A fitted model's guesses for known or invented materials

crystal; space group; theory; lowest plasmon [eV]
SrNiBi2; P4/nmm; ML-r2SCAN+rVV10; 13.0
YScNi2Sn2; C2/m; ML-r2SCAN; 14.3